Approximate values from a learned model for known or invented materials (not first-principles results):

Q: What does ML-r²SCAN+rVV10 with HSE06 band edges give for a H interstitial (Hᵢ) in sulvanite-type copper tantalum telluride (remark: further charges may be stable)?
A: The (0/1-) defect level above the top of the valence band is 0.81 eV.